Estimates, from a fitted model

For each compound: ML-estimated Debye temperature [K]; ML-estimated bulk modulus [GPa]; ML-estimated Vickers hardness H_V [GPa]; ML-estimated volume per atom [Å^3]
W7P3 (P63/mmc) = 350, 292, 12.6, 14.39
Co0.95Al0.05 = 461, 180, 2.31, 11.27
Bi3FeRh = 134, 56, 2.22, 23.2
ErPdP = 293, 130, 5.2, 17.50
GdSeB2 = 376, 114, 8.1, 15.15
Pd7Pt = 272, 208, 0.74, 14.82
Gd4Co1.98C0.02In0.97Ge4 (C2/m) = 282, 89, 4.93, 20.3
SrFe2O3 = 404, 101, 6.0, 13.13
Cs5Ho3Pd6 = 124, 24.1, 1.29, 32.7
ScTaFe7 = 392, 158, 8.6, 13.21
CaZn2As2O8 = 351, 67, 4.07, 13.77
YC2Ir3 = 328, 240, 10.3, 13.53
Ag2Br4Ca = 148, 26.9, 0.368, 27.5
Nb0.8Zr0.2 = 237, 150, 2.22, 19.01
ZrSbRu = 277, 148, 5.8, 19.63
SrGa0.54Al0.46Pd = 229, 59, 4.26, 23.1